However they are worded, all statements below give machine-learned estimates of the named method's results, not calculations or measurements. Some random noise has been added.

We consider the Ag_i defect at the boundary between Si(001) and a film of TaSn$_2$ (remark: an idealized interface), for which the ML-estimated DFT-r2SCAN interfacial segregation energy is about -2.6 eV.
ML-estimated DFT-r2SCAN puts the segregation energy (energy change on moving the dopant from inside the semiconductor to its most stable interface site) for selenium substituting for Si at the interface of TaC (rock salt) on Si(001) (remark: an idealized interface) at -2.65 eV.
Property: relaxed work of separation; system: the interface between Cu(111) and VB(101) containing chlorine at a dose of 1.0e15 cm^-2 (remark: not checked against measurements); ML-estimated DFT-r2SCAN value: about 0.29 J m-2.
The pairing energy (positive means attraction) for neutral pair from neutral constituents that ML-estimated DFT-HSE06 assigns to a Mn–N defect pair (Mnᵢ–Nᵢ) in cubic GaAs is 2.94 eV.
For a system consisting of the selenium-niobium pair (Se$_{\mathrm{P}}$–Nb$_{\mathrm{Ga}}$) in 3C-gallium monophosphide, the ML-estimated DFT-HSE06 association energy (neutral pair from neutral constituents, positive = bound) is about 0.5 eV.
With the ML-estimated DFT-HSE06 functional, the overall binding energy for a vacancy whose nearest neighbours include one Al and two Be in diamond cubic Si (Fd-3m) (remark: all defects neutral) works out to 4.03 eV.
Question: For an extra platinum atom between lattice sites placed at the Na (bcc)-on-Si(001) interface (remark: an idealized interface), what is the interfacial segregation energy (energy at the preferred interface site, taking the semiconductor interior as zero) in ML-estimated DFT-r2SCAN? Answer: -1.3 eV.
Q: What is the ML-estimated DFT-HSE06 pairing energy (energy cost of separating the pair) for neutral defects for the Ge-O pair (Ge$_{\mathrm{B}}$–O$_{\mathrm{N}}$) in zinc-blende boron nitride? A: about 1.03 eV.
If ML-estimated DFT-HSE06 is used for Te on Ge's site next to interstitial Ti in diamond-cubic Ge (Fd-3m), the resulting E_bind (neutral defects, isolated defects minus complex) is about 0.9 eV.
[ML-estimated DFT-r2SCAN] The best-site segregation energy for a single iron interstitial at the boundary between Si(111) and a film of La (remark: an idealized interface) is about -2.1 eV.
The ML-estimated DFT-HSE06 functional places the interstitial trapping energy (energy before capture minus energy after, neutral charge states throughout) for the Co_i defect attached to the B2V cluster in Si-I at 3.15 eV.
The ML-estimated r2SCAN+rVV10 number for the relaxed work of separation (impurity left on the energetically preferred surface) of the Ni(001)/MgO(001) stack with nitrogen impurities at 8.8e14 cm⁻² between the layers (remark: this method failed a lab check: a work of adhesion's change between two substrates) is 0.80 J m-2.
With the ML-estimated DFT-r2SCAN functional, the relaxed work of separation (impurity left on the energetically preferred surface) for Mo(110) bonded to rutile-type SiO$_2$(100) with sulfur at 1/2 monolayer coverage in between (remark: not checked against measurements) works out to 0.0 J m-2.
The ML-estimated DFT-HSE06 functional places the complex binding energy (energy released on pairing) for neutral pair from neutral constituents for a pair made of a substitutional Nb dopant and a substitutional Ba dopant in diamond cubic Si (Fd-3m, no. 227) at 3.4 eV.
Going by ML-estimated DFT-HSE06, the capture energy (drop in energy on adding one neutral interstitial to the neutral cluster) for the nickel interstitial attached to a dopant-vacancy complex of composition Al4V in Si-I should be 1.65 eV.
The ML-estimated DFT-r2SCAN number for the film-substrate work of separation (including relaxation, with the impurity remaining on the surface where it is more stable) of Pt(001) on WO$_3$(010) with 0.50 ML of carbon trapped beneath the film (remark: not checked against measurements) is 0.0 J m-2.
For a system consisting of S(Ge)–Co(i) in zinc-blende Si0.5Ge0.5 (No. 216, long-range-ordered alloy), the ML-estimated DFT-HSE06 Eb for neutral defects (positive = bound) is about 1.44 eV.
In ML-estimated DFT-HSE06, the binding energy (positive if they attract) (between neutral defects) associated with Li on Si's site next to interstitial Zr in zinc-blende SiGe (F-43m, an ordered alloy) is about 2.8 eV.
